Neural-network predictions for known or invented materials (not calculations)

1. Ga2La3Nb5O20 (space group C2/m): ML-r2SCAN (remark: without LO-TO splitting) highest zone-center phonon frequency 889 cm-1
2. GdO6Sr2Ta (space group P21/c), Gd_Sr + Sr_Gd antisite pair, charge: 0: ML-r2SCAN energy to exchange two nearby atoms 1.0 eV
3. CuO2Rh (space group R-3m), interstitial H atom (H_i): ML-r2SCAN with HSE06 band edges (remark: further charges may be stable) transition level above valence band (+1/0) 0.9 eV
4. cubic LaRu2(110)/hexagonal InN(10-10) Schottky contact: ML-r2SCAN+rVV10 with HSE06 band edges (remark: this method failed a lab check) electron barrier -0.8 eV